ML estimates for materials that may not exist (not first-principles results)

With ML-r2SCAN+rVV10, we obtain for ordered MnTe0.5Se0.5(211) surface (I-42d, No. 122) a surface energy γ of 0.6 J/m^2.
Calculations on a rhodium monotelluride (10-10)/cubic tantalum nitride (100) junction, coincidence cell 2 with ML-r2SCAN+rVV10 (remark: this method failed a lab check) yield a work of interfacial separation of 1.4 J/m^2.
With ML-DFT-r2SCAN, we obtain for the (110) surface of NaVO3 (Pbcn) a surface energy γ of 0.4 J/m^2.
With ML-DFT-r2SCAN, we obtain for amorphous Si23Sb20Te57 (remark: a learned potential made the glass) a static k value of 18.
Calculations on In0.0625Ga0.9375Sb/In0.5Al0.5Sb on InAs0.3125Sb0.6875(001) with ML-HSE06 with spin–orbit coupling (remark: this method failed a lab check) yield a conduction band offset Ec(In0.5Al0.5Sb) − Ec(In0.0625Ga0.9375Sb) of 0.6 eV.
With ML-r2SCAN+rVV10, we obtain for cadmium dihydroxide (P-1, No. 2) an effective mass (holes) of 2.3 m0.
With ML-DFT-r2SCAN, we obtain for WRu3 (Pm-3m, No. 221) an average linear thermal expansivity at T = 300 K of 7 10⁻⁶/K.
Calculations on TiGaAl(010) surface (Cmcm, No. 63) with ML-DFT-r2SCAN yield an E_ads of CO (r2SCAN) of -1.6 eV.